bilayer ZrN2 by ML-r2SCAN+rVV10 (remark: this method failed a lab check) → interlayer separation energy 0.416 J/m^2
BL NiSeO3 by ML-r2SCAN+rVV10 (remark: this method failed a lab check) → interlayer separation energy 0.344 J/m^2
bilayer InNb2I by ML-r2SCAN+rVV10 (remark: this method failed a lab check) → interlayer separation energy 0.360 J/m^2
BL Pd3Pb2Te2 by ML-r2SCAN+rVV10 (remark: this method failed a lab check) → interlayer separation energy 0.572 J/m^2
BL YS2 by ML-r2SCAN+rVV10 (remark: this method failed a lab check) → interlayer separation energy 0.364 J/m^2
BL Nb2CSe2 by ML-r2SCAN+rVV10 (remark: this method failed a lab check) → interlayer separation energy 0.386 J/m^2
BL GeBr2 by ML-r2SCAN+rVV10 (remark: this method failed a lab check) → interlayer separation energy 0.206 J/m^2
BL NiBr2 by ML-r2SCAN+rVV10 (remark: this method failed a lab check) → interlayer separation energy 0.220 J/m^2
BL PtAgP2Se6 by ML-r2SCAN+rVV10 (remark: this method failed a lab check) → interlayer separation energy 0.293 J/m^2
BL VSe2Br2 by ML-r2SCAN+rVV10 (remark: this method failed a lab check) → interlayer separation energy 0.229 J/m^2
BL TaIrSe4 by ML-r2SCAN+rVV10 (remark: this method failed a lab check) → interlayer separation energy 0.340 J/m^2
BL CdPb2O2Cl2 by ML-r2SCAN+rVV10 (remark: this method failed a lab check) → interlayer separation energy 0.358 J/m^2